Estimates for ideal, clean interfaces

tetragonal Mo$_{2}$N(001)/tetragonal AgAlSe$_{2}$(101) stack by ML-predicted r²SCAN+rVV10 (remark: this method failed a lab check: work of separation) → work of separation 1.6 J/m²
cubic InTe(110)/orthorhombic SrTa$_{2}$O$_{6}$(100) stack by ML-predicted r²SCAN+rVV10 (remark: this method failed a lab check: work of separation) → work of separation 0.58 J/m²
cubic Th(100)/monoclinic NbAs$_{2}$(001) stack by ML-predicted r²SCAN+rVV10 → work of separation 3.32 J/m²
orthorhombic ScGe(010)/orthorhombic Co$_{2}$Si(100) stack by ML-predicted r²SCAN+rVV10 → work of separation 3.64 J/m²
Cu(001) bonded to Mo$_{5}$Si$_{3}$(101) by ML-predicted r²SCAN+rVV10 (remark: this method has passed no lab check, and failed one on pairs that react) → work of separation 3.57 J/m²
I41/amd Sn(110) on P63/mmc Mg(10-11) by ML-predicted r²SCAN+rVV10 → work of separation 1.42 J/m²
orthorhombic TaB(001)/cubic Co(111) stack by ML-predicted r²SCAN+rVV10 → work of separation 4.31 J/m²
orthorhombic FeAs$_{2}$(101)/cubic NaCl(100) stack by ML-predicted r²SCAN+rVV10 → work of separation 0.3 J/m²
Cr(110) bonded to brookite-type TiO$_{2}$(001) by ML-predicted r²SCAN+rVV10 (remark: this method failed a lab check: a work of adhesion's change between two substrates) → work of separation 2.22 J/m²
rhombohedral KSmS$_{2}$(10-14)/monoclinic NdSe$_{2}$(100) stack by ML-predicted r²SCAN+rVV10 → work of separation 0.96 J/m²
hexagonal Ta$_{2}$GaC(0001)/hexagonal MoTe$_{2}$(0001) stack by ML-predicted r²SCAN+rVV10 (remark: this method failed a lab check: work of separation) → work of separation 1.68 J/m²
rhombohedral B(11-20)/orthorhombic ScAlO$_{3}$(100) stack by ML-predicted r²SCAN+rVV10 → work of separation 3.07 J/m²
Fm-3m PtSn2(110) on Fm-3m HoS(100) by ML-predicted r²SCAN+rVV10 → work of separation 1.31 J/m²
orthorhombic FeAl$_{3}$Si$_{2}$(001)/cubic LiI(100) stack by ML-predicted r²SCAN+rVV10 (remark: this method failed a lab check: work of separation) → work of separation 0.38 J/m²
rhombohedral NiBr$_{2}$(0001)/tetragonal CdZnTe$_{2}$(001) [zincblende (100)] stack by ML-predicted r²SCAN+rVV10 → work of separation 0.23 J/m²
tetragonal Ti$_{5}$Si$_{4}$(001)/tetragonal BAsO$_{4}$(100) stack by ML-predicted r²SCAN+rVV10 (remark: this method failed a lab check: work of separation) → work of separation 2.9 J/m²
hexagonal NbSi$_{2}$(10-10)/hexagonal Be(10-11) stack by ML-predicted r²SCAN+rVV10 → work of separation 2.71 J/m²
RuAl(110) on MgF2(100) (rutile structure) by ML-predicted r²SCAN+rVV10 (remark: this method failed a lab check: a work of adhesion's change between two substrates) → work of separation 0.39 J/m²
cubic ScN(100)/hexagonal LiO(0001) stack by ML-predicted r²SCAN+rVV10 → work of separation 1.1 J/m²
trigonal Ag$_{2}$F(01-11)/hexagonal MgB$_{2}$(10-11) stack by ML-predicted r²SCAN+rVV10 → work of separation 2.26 J/m²
Pm-3m LaZn(110) on Immm Li2PdO2(001) by ML-predicted r²SCAN+rVV10 (remark: this method failed a lab check: work of separation) → work of separation 1.5 J/m²
hexagonal YB$_{2}$(10-11)/tetragonal TiGa$_{3}$(112) stack by ML-predicted r²SCAN+rVV10 → work of separation 2.41 J/m²
cubic HoHg(110)/cubic Si(110) stack by ML-predicted r²SCAN+rVV10 (remark: this method failed a lab check: work of separation) → work of separation 2.7 J/m²
Pnma NiSi(001) on Pm-3m LuPd(100) by ML-predicted r²SCAN+rVV10 → work of separation 3.52 J/m²